Predictions of a model fitted to DFT (not calculations)

compound & space group & case & functional & remark & result \\
\hline
Nb4Rh5As5 & I-4 & - & ML-r²SCAN & - & hole eff. mass 1.8 m₀ \\
non-crystalline CaLaZrO$_x$ (Ca:La:Zr = 51:44:5) & - & - & ML-r2SCAN+rVV10 & a learned potential made the glass & Young's modulus 73 GPa \\
orthorhombic LaRh(010) contact on rhombohedral BaSiF$_6$(11$\bar{2}$0) & - & - & ML-r2SCAN+rVV10 with HSE06 band edges & this method failed a lab check & φ$_{Bn}$ 2.6 eV \\
Mg2Pd10H & Cmm2 & - & ML-r²SCAN & - & shear modulus of elasticity 48 GPa \\
amorphous Ti43La29Hf28 oxide & - & - & ML-r2SCAN with HSE06's shift & a learned potential made the glass; this method failed a lab check & estimated Tauc-plot optical bandgap 4.4 eV \\
At3 Au1 Rb4 & P4/mmm, No. 123 & - & ML-r2SCAN+rVV10 & - & bulk elastic modulus 13 GPa \\
tetragonal Ti$_5$Te$_4$(110) contact on orthorhombic CdP$_2$(100) & - & - & ML-r2SCAN+rVV10 with HSE06 band edges & this method failed a lab check & φ$_{Bn}$ 1.1 eV \\
non-crystalline Si-La-O-N (cation ratio Si:La = 84:16, N/(N+O) = 0.12) & - & - & an ML model of a learned potential & - & density 3.0 g/cm^3 \\
In$_{0.125}$Al$_{0.0625}$Ga$_{0.8125}$Sb/InGaP (In content 81.25%) heterojunction (substrate: GaSb(110)) & - & - & ML-HSE06 + SOC & this method failed a lab check & conduction band offset of In$_{0.8125}$Ga$_{0.1875}$P with respect to In$_{0.125}$Al$_{0.0625}$Ga$_{0.8125}$Sb -0.7 eV \\
MgHgAs4 & C2 & Mg migration by the vacancy mechanism, charge: 3, path: the easiest & ML-r2SCAN on a learned potential's paths & - & barrier height for migration 1.2 eV \\
Ga2 Pd1 Ru8 Sn7 & Pm, No. 6 & Ru/Sn site exchange, charge: 0 & ML-r²SCAN & - & close anti-site pair energy 1.8 eV \\
Ba2 Ca4 N1 & I4/mmm, No. 139 & - & ML-r²SCAN & - & resistivity ρ at 300 K 44 μΩ cm \\